# Output of a DFT surrogate for materials that may not exist (not first-principles results)

ML-r²SCAN+U+rVV10 shifted to the HSE06 gap predicts that trigonal BaMn2Cl6 (barium manganese chloride) in P-31m, #162 has a nc(589 nm) of 1.7.

ML-r²SCAN shifted to the HSE06 gap+SOC predicts that trigonal PbLiSbBr6 in P312, #149 has a nc(589 nm) of 2.5.

ML-r²SCAN shifted to the HSE06 gap gives RbWNpO6 in Imma a nc(589 nm) of 2.3.

ML-r²SCAN shifted to the HSE06 gap gives Fr3Sr2Bi3H16 in Pnma a nc(589 nm) of 2.2.